Estimates, from a fitted model

Table. ML-estimated hardness [gigapascals].
Sc0.97Yb0.03F1.9: 5.6
SrSmRbS3: 1.9
P21/c Ba2CrVO6: 8
I4/mmm BaMn2Si2: 5.8
FePtNiPd: 2.4
Ta0.34Zr0.66C: 28
Fm-3m Zr0.87Y0.13O1.926: 17
KSrLuS3: 2.1
Al3Co0.4Cu1.6: 10
BaCuLuO3: 5.8
LaGeNi3: 5.4
Nb0.15Ti0.85B: 24
La3Fe5O12: 8
Mn2SnC: 3.2
PrOs2.7Si0.3C: 10
YbRu2Sn: 5.0
NbPdSe: 3.9
LaSmCuS3: 3.1
Yb9Ta2V3O26: 9
Nb1.87Co11.13: 4.8
YC6: 19
Zr0.8Y0.2O1.926: 14
TaI2: 1.3
Sr2PdWO6: 8
Au13N2: 1.5
Ti0.75V0.25C: 33
Zr2SnSi: 6.4
SrYKS3: 2.0